NiSi(001) [Pnma]/B₆As(0001) [R3̄m] was studied in ML-r2SCAN+rVV10 (remark: this method failed a lab check), where its ideal work of separation equals 3.32 J m⁻².